A fitted model's guesses:

ML-r2SCAN predicts that a neutral S vacancy defect in strontium iridium sulfide Sr2Ir3S8 [R-3m, no. 166] (sulfur chemical potential at its upper limit) has a formation energy E_f of 1.83 eV.
ML-r²SCAN+rVV10 with HSE06 band edges predicts that R-3m B6As(10-11) on F-43m CuCl(110) has a VBM of B6As relative to CuCl of -0.52 eV.
ML-r²SCAN+rVV10 predicts that Y4Te3O2S2 [C2/m, no. 12] has a bulk elastic modulus of 63 GPa.
ML-r²SCAN+U+rVV10 gives the calcium manganese chloride Ca2MnCl6 [Pnnm, no. 58] a bulk elastic modulus of 28.3 GPa.
ML-r2SCAN predicts that a neutral P vacancy defect in strontium magnesium titanium phosphide Sr2MgTi2P3 [C2/m, no. 12] (phosphorus chemical potential at its upper limit) has a formation energy E_f of 3.92 eV.
ML-r2SCAN predicts that a film of Lu3Al on a-ZrO2 (remark: a learned potential made the glass; this method failed a lab check) has an effective work function of 3.60 eV.
ML-r2SCAN gives non-crystalline Si0.95Ti0.05O1.61N0.26 (remark: a learned potential made the glass) an estimated gap with tail states of 2.64 eV.
ML-HSE06 gives a (101)-oriented surface of sodium tantalum oxide NaTa3O8 [P21/c, no. 14] (from the bulk band edges) an ionization energy of 9.36 eV.
an ML model of the study of adsorption in HSE06+D4 (starting from r²SCAN's structures) predicts that the (10-14) surface of UOsC2 [R-3m] has a HSE06-D4 E_ad of H of -0.64 eV.
ML-r²SCAN+rVV10 gives PbYS [Pmmn] a modulus of rigidity (G) of 30.9 GPa.
ML-r²SCAN with HSE06 band edges gives Nb3Pb on AlGaAs2(001) (remark: this method failed a lab check) a φ_Bn of 0.89 eV.
ML-r2SCAN predicts that the tantalum tungsten gallium nitride TaWGaN [Imm2, no. 44] has a bulk elastic modulus of 244 GPa.